Note: every value here is a machine-learned estimate of the named method's result; none was calculated or measured. Some random noise has been added.

What does ML-r2SCAN give for the interfacial segregation energy (energy at the preferred interface site, taking the semiconductor interior as zero) of an extra Zr atom between lattice sites at an interface site in the Ta2B/Si(110) stack (remark: an idealized interface)? -2.1 eV.
Entry for the first-neighbour pair formed by the N_i defect and an extra Au atom between lattice sites in bulk hexagonal BN: ML-HSE06 pair binding strength (energy by which the neutral pair lies below its separate neutral constituents) = 1.22 eV.
The ML-HSE06 number for the defect-pair binding energy of an extra Pt atom between lattice sites as a nearest neighbour of the Na interstitial in α-quartz SiO2 (remark: all defects neutral) is 2.1 eV.
The ML-r2SCAN prediction for the bulk-to-interface segregation energy of an interface between Gd (hcp) and Si(001) containing a single C atom replacing Si (remark: an idealized interface) is -0.83 eV.
With the ML-HSE06 functional, the neutral-interstitial binding energy for a cluster of four Be substituted next to a vacancy in silicon after capturing an extra Au atom between lattice sites works out to 3.9 eV.
For the solute segregation energy (energy with the dopant at its preferred interface site less that with it in the semiconductor) of the F_i defect placed at the Ni3Sn4 (relaxed from COD 2106093)-on-Ge(110) interface (remark: an idealized interface), ML-r2SCAN yields -1.55 eV.
With exchange and correlation described by ML-r2SCAN, the relaxed film-substrate work of separation for Au(001) in contact with Al-ended Nb2AlC(0001) (211 MAX structure) across an interface containing 8.0e14 B atoms per square centimetre (remark: not checked against measurements) is 1.6 J/m².
The predicted incremental interstitial binding energy for the W interstitial attached to a vacancy with three As on neighbouring lattice sites in Si (remark: all defects neutral), using ML-HSE06, is about 1.91 eV.
